crystal	symmetry	theory	hole effective mass along the c axis [mₑ]
In₂TcBr₆ (indium technetium bromide)	#58	ML-r2SCAN+rVV10	1.69
CsKBi₆S₁₀ (cesium potassium bismuth sulfide)	#12	ML-r2SCAN	1.95
CrTiV2O10	P-4m2	ML-r2SCAN+rVV10	6.1
NpAs₂S₆	#84	ML-r2SCAN+rVV10	1.58
AgInF3	C2/m	ML-r2SCAN	1.69
FrInCl₃ (francium indium chloride)	#12	ML-r2SCAN	1.59
NaSrVF6	P312	ML-r2SCAN+U	29.2
HgNpSnBr₆ (mercury neptunium tin bromide)	#149	ML-r2SCAN+rVV10	1.36